Estimates from a network trained on simulations

Calculations on Ta(110)/LiTaO3(11−20) with ML-r2SCAN+rVV10 with HSE06 band edges yield an electron barrier of 1.1 eV.
With ML-r2SCAN meta-GGA, we obtain for NaPO2N2H4 (P43212) a static permittivity of 4.8.
With ML-r2SCAN meta-GGA, we obtain for BaScF5 (C2/c, #15) an estimated band gap of 7.0 eV.
With ML-HSE06 hybrid DFT, we obtain for ScPdO4 (Cmmm) an estimated band gap of 0.0 eV.